Estimates from a network trained on simulations for real and hypothetical materials

ScIn7 (P4/mmm, No. 123) was studied in ML-r²SCAN, where its bulk elastic modulus equals 51.7 GPa. Within ML-r²SCAN, CrIrPt2 (P4mm, No. 99) is found to have a bulk elastic modulus of 253 GPa. YMg3Ni (Cmcm, No. 63) was studied in ML-r²SCAN+rVV10, where its bulk elastic modulus equals 54 GPa. Within ML-r²SCAN+rVV10, MnGa6Si (R-3m, No. 166) is found to have a bulk elastic modulus of 72 GPa. Within ML-r²SCAN, RbTaO3 (Fd-3m, No. 227) is found to have a bulk elastic modulus of 154 GPa. Within ML-r²SCAN+rVV10, Na3Li2CaTaNiAs4 (P1, No. 1) is found to have a bulk elastic modulus of 45.0 GPa. Within ML-r²SCAN, La3Sc2B5Sb10 (P-3m1, No. 164) is found to have a bulk elastic modulus of 61 GPa. Within ML-r²SCAN, Co4Ni4PdAu3 (P-3m1, No. 164) is found to have a bulk elastic modulus of 181 GPa.